Estimated by a model fitted to DFT

| compound | space group | case | theory | result |
|---|---|---|---|---|
| IGZO | P2/m, No. 10 | Ag_{In}–Sb_{In} complex, ordered alloy phase | ML-estimated HSE06 | association energy for (Ag_{In}-Sb_{In})^+2 formed from Ag_{In}^0 + Sb_{In}^+2 (positive if bound) 0.23 eV |
| zinc-blende gallium(III) arsenide | F-43m, No. 216 | Ca_{Ga}–Mg_{Ga} complex | ML-estimated HSE06 | association energy for (Ca_{Ga}-Mg_{Ga})^-1 formed from Ca_{Ga}^-1 + Mg_{Ga}^-1 + h⁺ (positive if bound) -0.01 eV |
| 2H-molybdenum disulphide | - | In_{Mo}–Sn_{Mo} complex | ML-predicted HSE06 | association energy for (In_{Mo}-Sn_{Mo})^-2 formed from In_{Mo}^-1 + Sn_{Mo}^-1 (positive if bound) -0.12 eV |
| monoclinic HfO2 | P21/c | Nb on Hf's site next to Zr on Hf's site | estimated HSE06 | association energy for (Nb_{Hf}-Zr_{Hf})^+1 formed from Nb_{Hf}^+1 + Zr_{Hf}^0 (positive if bound) 0 eV |